Values estimated by a neural network for possibly hypothetical materials (not first-principles results).

ML-r²SCAN predicts that glassy aluminum silicon strontium oxynitride (Al0.45Si0.41Sr0.14O0.94N0.463) (remark: a learned potential made the glass) has an energy of formation of -2.42 eV/atom.
ML-r²SCAN predicts that glassy magnesium silicon tantalum oxynitride (Mg0.55Si0.39Ta0.06O1.19N0.194) (remark: a learned potential made the glass) has an energy of formation of -2.64 eV/atom.
ML-r²SCAN gives glassy Y0.52Si0.37Mg0.11O1.63 (remark: a learned potential made the glass) an energy of formation of -3.41 eV/atom.
ML-r2SCAN+D3 gives glassy Se0.57Te0.26Si0.17 (remark: a learned potential made the glass) an energy of formation of -0.15 eV/atom.
ML-r2SCAN+D3 gives glassy Si-Te (10 at.% Te, balance Si) (remark: a learned potential made the glass) an energy of formation of -0.30 eV/atom.
ML-r²SCAN predicts that glassy Si0.47La0.34Al0.19O1.73 (remark: a learned potential made the glass) has an energy of formation of -3.27 eV/atom.
ML-r2SCAN+D3 gives amorphous Ge36Se16Ga13Si35 (remark: a learned potential made the glass) an energy of formation of -0.20 eV/atom.
ML-r²SCAN predicts that glassy silicon lanthanum oxynitride (Si0.95La0.05O1.071N0.603) (remark: a learned potential made the glass) has an energy of formation of -2.18 eV/atom.
ML-r2SCAN+D3 gives amorphous Sb33Ge10Se41S16 (remark: a learned potential made the glass) an energy of formation of -0.18 eV/atom.
ML-r2SCAN+D3 gives glassy Se0.48Sb0.21Ge0.18S0.13 (remark: a learned potential made the glass) an energy of formation of -0.19 eV/atom.
ML-r2SCAN+D3 predicts that glassy Se0.72Sb0.17Te0.11 (remark: a learned potential made the glass) has an energy of formation of 0.00 eV/atom.
ML-r²SCAN gives glassy Y0.5Si0.36Al0.14O1.68 (remark: a learned potential made the glass) an energy of formation of -3.41 eV/atom.
ML-r²SCAN predicts that glassy Si0.8Ta0.11Al0.09O2.01 (remark: a learned potential made the glass) has an energy of formation of -2.93 eV/atom.
ML-r²SCAN predicts that amorphous Al63Si37 oxynitride with 16% N (remark: a learned potential made the glass) has an energy of formation of -2.69 eV/atom.
ML-r²SCAN predicts that glassy Si0.44La0.34Al0.22O1.72 (remark: a learned potential made the glass) has an energy of formation of -3.28 eV/atom.
ML-r²SCAN gives amorphous Te64Y20La16 oxynitride with 29% N (remark: a learned potential made the glass) an energy of formation of -1.73 eV/atom.
ML-r²SCAN gives amorphous Sc53Si47 oxide (remark: a learned potential made the glass) an energy of formation of -3.29 eV/atom.
ML-r²SCAN predicts that glassy silicon tantalum oxynitride (Si0.75Ta0.25O1.653N0.315) (remark: a learned potential made the glass) has an energy of formation of -2.55 eV/atom.
ML-r2SCAN+D3 gives amorphous Ge21Sb8Se34Te37 (remark: a learned potential made the glass) an energy of formation of -0.05 eV/atom.
ML-r2SCAN+D3 gives glassy As0.38S0.31Sb0.24Se0.07 (remark: a learned potential made the glass) an energy of formation of -0.03 eV/atom.
ML-r2SCAN+D3 gives glassy Se0.62As0.31Sb0.07 (remark: a learned potential made the glass) an energy of formation of -0.04 eV/atom.
ML-r2SCAN+D3 predicts that amorphous Sb13Te87 (remark: a learned potential made the glass) has an energy of formation of 0.08 eV/atom.
ML-r²SCAN gives glassy gallium yttrium aluminum oxynitride (Ga0.48Y0.44Al0.08O0.913N0.391) (remark: a learned potential made the glass) an energy of formation of -2.38 eV/atom.
ML-r2SCAN+D3 gives glassy Ge0.37Se0.36As0.21Al0.06 (remark: a learned potential made the glass) an energy of formation of -0.13 eV/atom.